# ML estimates for real and hypothetical materials (not first-principles results)

## Ge/SiSn (Sn content 6.25%) heterostructure on a (001) Si0.75Ge0.25 substrate
ML-HSE06+SOC results
remark: this method failed a lab check
barrier height for holes going from the first layer to the second layer: 0.8 eV

## GaAs0.3125Sb0.6875/Zn0.75Mg0.25S0.375Se0.625 on InP(001)
ML-HSE06+SOC results
remark: this method failed a lab check
barrier height for holes going from the first layer to the second layer: 1.7 eV

## InGaAs (In content 93.75%)/AlGaSb (Al content 75%) heterostructure on a (001) GaAs0.3125Sb0.6875 substrate
ML-HSE06+SOC results
remark: this method failed a lab check
barrier height for holes going from the first layer to the second layer: -0.4 eV

## AlAsSb (Sb content 43.75%)/InAsP (P content 62.5%) heterostructure on a (110) In0.625Al0.375As substrate
ML-HSE06+SOC results
remark: this method failed a lab check
barrier height for holes going from the first layer to the second layer: 0.1 eV

## In0.5625Ga0.4375As/Hg0.4375Zn0.5625Se0.8125Te0.1875 on InAs(001)
ML-HSE06+SOC results
remark: this method failed a lab check
barrier height for holes going from the first layer to the second layer: 0.3 eV

## InGaAs (In content 68.75%)/AlGaSb (Al content 18.75%) heterostructure on a (001) GaSb substrate
ML-HSE06+SOC results
remark: this method failed a lab check
barrier height for holes going from the first layer to the second layer: -0.4 eV

## GaAsSb (Sb content 68.75%)/In0.1875Al0.75Ga0.0625As heterostructure on a (001) InAs substrate
ML-HSE06+SOC results
remark: this method failed a lab check
barrier height for holes going from the first layer to the second layer: 0.7 eV

## Al0.6875Ga0.3125As0.75Sb0.25/ZnSSe (Se content 75%) heterostructure on a (001) GaAs substrate
ML-HSE06+SOC results
remark: this method failed a lab check
barrier height for holes going from the first layer to the second layer: 1.2 eV